{"formula": "crystalline Ta3ScN4 electrode on a-Al2O3, with 4.5 O/nm² at the interface", "xc": "ML-DFT (r2SCAN)", "remark": "a learned potential made the glass", "unrelaxed work of adhesion [J m⁻²]": 4.26}
{"formula": "Y2Au/Si(111) Schottky contact", "xc": "ML-r2SCAN with HSE06 band edges", "remark": "this method failed a lab check", "Schottky barrier Φn [eV]": 0.24}
{"formula": "HfSbS3", "sg": "Pnma, No. 62", "xc": "ML-r2SCAN+rVV10", "incompressibility [GPa]": 35.0}
{"formula": "Mg8Nb8V3SiO32", "sg": "C2/c", "xc": "ML-r2SCAN+U", "hole effective mass [m₀]": 12.5}